amorphous (La2O3)0.493(SiO2)0.507 by ML-r2SCAN with HSE06's shift (remark: a learned potential made the glass; this method failed a lab check) => estimated Tauc gap 5.74 eV
Na3VSe4 (P-43m) by ML-r2SCAN+rVV10 => hole mass 2.48 m_e
Ca(100) (Fm-3m)/ZnTe(110) (F-43m) interface by ML-r2SCAN+rVV10 with HSE06 band edges (remark: this method failed a lab check) => electron barrier 0.79 eV
DyHoTe2Br2 (C2/c) by ML-r2SCAN+rVV10 (remark: without LO-TO splitting) => highest zone-center phonon 178 cm⁻¹
SrHf4Ta2N7 (R-3m) by ML-r²SCAN => plasma frequency 4.70 eV
Na4BeF6 (P21) by ML-HSE => estimated band gap 8.76 eV
Zr4Co2C (Fd-3m) by ML-r²SCAN => bulk modulus 145 GPa
Ge2ZnSnS4 (Pmn21), Al at the Sn position, at the defect's most favorable μ limit by ML-r2SCAN with HSE06 band edges (remark: further charges may be stable) => formation energy with Fermi level in mid gap 1.70 eV
amorphous Si23Sb26Se40S11 (at.%) by an ML model of a learned potential => density 3.80 g/cm³
amorphous Ga79Al21 oxynitride with 13% N by ML-r²SCAN (remark: a learned potential made the glass) => estimated gap with tail states 2.78 eV
amorphous Ge12S88 (at.%) by ML-r2SCAN+rVV10 (remark: a learned potential made the glass) => Young's modulus 10.6 GPa
Cu2MgPS4 (Pmn21), Cu vacancy by ML-r2SCAN with HSE06 band edges (remark: further charges may be stable) => transition level above valence band (0/-1) 0.20 eV
VH2 on a CdSe(0001) substrate by ML-r²SCAN => interface energy 0.74 J/m²
BiYF6 (R-3m) by ML-HSE => electronic permittivity 2.51
Na2LaAtO6 (R-3), Li on At's site, in the growth that favours it most by ML-r2SCAN with HSE06 band edges (remark: further charges may be stable) => formation energy with Fermi level in mid gap 4.76 eV
BaRhBN (P4/nmm) by ML-r²SCAN => estimated band gap 0.00 eV